Q: What does ML-HSE06 give for P on Se's site in Cd3BeSe4 (P-43m) (remark: further charges may be stable)?
A: The transition level above valence band (+1/0) is 0.27 eV.

Task: estimate the ML-r²SCAN+rVV10 with HSE06 band edges result for a missing erbium atom (VEr) in ErCuS₂ (#62) (remark: further charges may be stable; 4f levels left out).
Answer: transition level above valence band (+1/0) 0.32 eV

Q: What does ML-DD-RSH-CAM give for a missing antimony atom (VSb) in CdIn₄Sb₄Se (#160) (remark: further charges may be stable)?
A: The transition level above valence band (+1/0) is 0.33 eV.

Task: estimate the ML-HSE06 result for substitutional fluorine on the sulfur site (FS) in Cd₅TeS₄ (#119) (remark: further charges may be stable).
Answer: transition level above valence band (+1/0) 1.33 eV

Q: What does ML-r²SCAN with HSE06 band edges give for substitutional oxygen on the magnesium site (OMg) in Mg₂Si₂AsP₃ (#5) (remark: further charges may be stable)?
A: The transition level above valence band (+1/0) is 0.46 eV.

Q: What does ML-r²SCAN with HSE06 band edges give for substitutional nitrogen on the oxygen site (NO) in Bi₂₅GaO₃₉ (#1) (remark: further charges may be stable)?
A: The transition level above valence band (+1/0) is 0.57 eV.

Q: What does ML-HSE06 give for Cr on Cu's site in Cu2AlBSe4 (I-4) (remark: further charges may be stable)?
A: The transition level above valence band (+1/0) is 0.71 eV.

Task: estimate the ML-DD-RSH-CAM result for a missing antimony atom (VSb) in HfZr₂Ni₄Sb₄ (#111) (remark: further charges may be stable).
Answer: transition level above valence band (+1/0) 0.42 eV

Q: What does ML-HSE06 give for substitutional boron on the carbon site (BC) in C₁₀H₁₀O₄S₂ (#2) (remark: further charges may be stable)?
A: The transition level above valence band (+1/0) is 0.64 eV.

Task: estimate the ML-HSE06 result for substitutional vanadium on the molybdenum site in In₂MoO₆ (#136) (remark: further charges may be stable).
Answer: transition level above valence band (+1/0) 0.72 eV

Q: What does ML-DD-RSH-CAM give for substitutional oxygen on the arsenic site (OAs) in CaGa₂As₂ (#166) (remark: further charges may be stable)?
A: The transition level above valence band (+1/0) is 0.01 eV.

Task: estimate the ML-r²SCAN with HSE06 band edges result for a native nitrogen interstitial (Nᵢ) in CeNI (#129) (remark: further charges may be stable).
Answer: transition level above valence band (+1/0) 1.06 eV

Q: What does ML-r²SCAN with HSE06 band edges give for a missing oxygen atom (VO) in Mg₆HfO₈ (#225) (remark: further charges may be stable)?
A: The transition level above valence band (+1/0) is 4.10 eV.

Q: What does ML-HSE06 give for substitutional fluorine on the oxygen site (FO) in RaSn(BO₃)₂ (#148) (remark: further charges may be stable)?
A: The transition level above valence band (+1/0) is 4.41 eV.

Q: What does ML-DD-RSH-CAM give for an interstitial hydrogen atom (Hᵢ) in chalcopyrite BeSnN₂ (remark: further charges may be stable)?
A: The transition level above valence band (+1/0) is 2.73 eV.

Task: estimate the ML-r²SCAN with HSE06 band edges result for substitutional molybdenum on the indium site (Mo_In) in InVO₄ (#13) (remark: further charges may be stable).
Answer: transition level above valence band (+1/0) 2.66 eV

Task: estimate the ML-DD-RSH-CAM result for an interstitial hydrogen atom (Hᵢ) in MgHgSe₂ (#156) (remark: further charges may be stable).
Answer: transition level above valence band (+1/0) 1.59 eV

Q: What does ML-HSE06 give for substitutional tantalum on the barium site (TaBa) in barium tetragermanate-type BaSi₄O₉ (#150) (remark: further charges may be stable)?
A: The transition level above valence band (+1/0) is 4.26 eV.

Q: What does ML-HSE06 give for a native arsenic interstitial (Asᵢ) in Ga₇BAs₈ (#8) (remark: further charges may be stable)?
A: The transition level above valence band (+1/0) is 0.34 eV.

Q: What does ML-DD-RSH-CAM give for substitutional iron on the magnesium site (FeMg) in Mg₂CdSe₃ (#9) (remark: further charges may be stable)?
A: The transition level above valence band (+1/0) is 1.39 eV.

Q: What does ML-HSE06 give for substitutional germanium on the phosphorus site (GeP) in LiPSe₂ (#9) (remark: further charges may be stable)?
A: The transition level above valence band (+1/0) is 0.39 eV.

Q: What does ML-r²SCAN with HSE06 band edges give for a native gadolinium interstitial (Gdᵢ) in GdV₂ZnAsO₈ (#1) (remark: further charges may be stable)?
A: The transition level above valence band (+1/0) is 2.00 eV.

Task: estimate the ML-r²SCAN with HSE06 band edges result for substitutional nitrogen on the oxygen site (NO) in ZnSnO₃ (#161) (remark: further charges may be stable).
Answer: transition level above valence band (+1/0) 1.04 eV

Task: estimate the ML-HSE06 result for a missing hafnium atom (VHf) in pyrochlore Gd₂Hf₂O₇ (remark: further charges may be stable).
Answer: transition level above valence band (+1/0) 1.46 eV

Q: What does ML-HSE06 give for Ho on Ag's site in YAgSe2 (P21/c) (remark: further charges may be stable; 4f levels left out)?
A: The transition level above valence band (+1/0) is 1.75 eV.

Task: estimate the ML-HSE06 result for substitutional gadolinium on the strontium site (GdSr) in Sr₆SeTe₅ (#12) (remark: further charges may be stable; 4f levels left out).
Answer: transition level above valence band (+1/0) 2.51 eV

Task: estimate the ML-r²SCAN with HSE06 band edges result for La on Ba's site in BaMg5As4 (P-3m1) (remark: further charges may be stable).
Answer: transition level above valence band (+1/0) 1.38 eV

Q: What does ML-r²SCAN with HSE06 band edges give for a native oxygen interstitial (Oᵢ) in Y₂MgSc₄O₁₃ (#146) (remark: further charges may be stable)?
A: The transition level above valence band (+1/0) is 1.04 eV.

Q: What does ML-DD-RSH-CAM give for interstitial H in HfTiO4 (I41/a) (remark: further charges may be stable)?
A: The transition level above valence band (+1/0) is 4.12 eV.

Task: estimate the ML-HSE06 result for substitutional titanium on the aluminum site (TiAl) in AlTaO₄ (#12) (remark: further charges may be stable).
Answer: transition level above valence band (+1/0) 3.96 eV

Q: What does ML-r²SCAN with HSE06 band edges give for substitutional chromium on the tantalum site (CrTa) in Ta₂O₅ (#12) (remark: further charges may be stable)?
A: The transition level above valence band (+1/0) is 1.18 eV.

Task: estimate the ML-HSE06 result for a native oxygen interstitial (Oᵢ) in BaBi₂B₄O₁₀ (#14) (remark: further charges may be stable).
Answer: transition level above valence band (+1/0) 0.85 eV